amorphous Al–Mg–Y–Si–O (13.6 at.% Al, 12.4 at.% Mg, 9.5 at.% Y, 5.8 at.% Si and 58.7 at.% O) | ML-r²SCAN (remark: a learned potential made the glass) | energy of formation: -3.20 eV per atom
amorphous Si–La–O (18.5 at.% Si, 17.8 at.% La and 63.7 at.% O) | ML-r²SCAN (remark: a learned potential made the glass) | energy of formation: -3.36 eV per atom
amorphous TeS (atomic ratio Te:S = 34:66) | ML-r2SCAN+D3 (remark: a learned potential made the glass) | energy of formation: 0.08 eV per atom
amorphous La55Al35Si10 oxide | ML-r²SCAN (remark: a learned potential made the glass) | energy of formation: -3.44 eV per atom
amorphous Si–Mg–Sc–O–N (26.9 at.% Si, 6.5 at.% Mg, 5 at.% Sc, 49.3 at.% O and 12.3 at.% N) | ML-r²SCAN (remark: a learned potential made the glass) | energy of formation: -2.59 eV per atom
amorphous Y–Al–Si–Ta–O (19.8 at.% Y, 10.7 at.% Al, 5.7 at.% Si, 1.9 at.% Ta and 61.9 at.% O) | ML-r²SCAN (remark: a learned potential made the glass) | energy of formation: -3.44 eV per atom
amorphous AsTe (atomic ratio As:Te = 34:66) | ML-r2SCAN+D3 (remark: a learned potential made the glass) | energy of formation: 0.12 eV per atom
amorphous Si–Sc–Y–O–N (17.3 at.% Si, 11.4 at.% Sc, 10.6 at.% Y, 47.4 at.% O and 13.4 at.% N) | ML-r²SCAN (remark: a learned potential made the glass) | energy of formation: -2.94 eV per atom
amorphous Si–Y–O (29.4 at.% Si, 4.8 at.% Y and 65.9 at.% O) | ML-r²SCAN (remark: a learned potential made the glass) | energy of formation: -3.02 eV per atom
glassy S-Si-Sb (13 at.% Si and 9 at.% Sb, balance S) | ML-r2SCAN+D3 (remark: a learned potential made the glass) | energy of formation: -0.24 eV per atom
amorphous GaSbSeS (atomic ratio Ga:Sb:Se:S = 49:12:17:22) | ML-r2SCAN+D3 (remark: a learned potential made the glass) | energy of formation: -0.42 eV per atom
amorphous La–Si–O (19.8 at.% La, 16.8 at.% Si and 63.4 at.% O) | ML-r²SCAN (remark: a learned potential made the glass) | energy of formation: -3.40 eV per atom
amorphous Si41Al32La27 oxide | ML-r²SCAN (remark: a learned potential made the glass) | energy of formation: -3.23 eV per atom
amorphous SbSe (atomic ratio Sb:Se = 42:58) | ML-r2SCAN+D3 (remark: a learned potential made the glass) | energy of formation: -0.18 eV per atom
amorphous Si–Sr–O (23.7 at.% Si, 14.5 at.% Sr and 61.8 at.% O) | ML-r²SCAN (remark: a learned potential made the glass) | energy of formation: -3.09 eV per atom
amorphous GeSiTeSeS (atomic ratio Ge:Si:Te:Se:S = 12:10:61:10:7) | ML-r2SCAN+D3 (remark: a learned potential made the glass) | energy of formation: -0.04 eV per atom
amorphous SiAsSbTeSe (atomic ratio Si:As:Sb:Te:Se = 13:21:6:49:11) | ML-r2SCAN+D3 (remark: a learned potential made the glass) | energy of formation: 0.02 eV per atom
amorphous Si–Al–Y–O (17.2 at.% Si, 15.7 at.% Al, 3.7 at.% Y and 63.4 at.% O) | ML-r²SCAN (remark: a learned potential made the glass) | energy of formation: -3.08 eV per atom
amorphous SiSbSeS (atomic ratio Si:Sb:Se:S = 12:15:15:58) | ML-r2SCAN+D3 (remark: a learned potential made the glass) | energy of formation: -0.25 eV per atom
amorphous Y60Si22La18 oxynitride with 7% N | ML-r²SCAN (remark: a learned potential made the glass) | energy of formation: -3.41 eV per atom
amorphous As37Se49Ga14 | ML-r2SCAN+D3 (remark: a learned potential made the glass) | energy of formation: -0.18 eV per atom
amorphous As75Al13Mg12 oxide | ML-r²SCAN (remark: a learned potential made the glass) | energy of formation: -2.12 eV per atom
amorphous Si–La–O–N (21.1 at.% Si, 16.6 at.% La, 52.3 at.% O and 10 at.% N) | ML-r²SCAN (remark: a learned potential made the glass) | energy of formation: -3.00 eV per atom
amorphous S oxynitride with 18% N | ML-r²SCAN (remark: a learned potential made the glass) | energy of formation: -1.70 eV per atom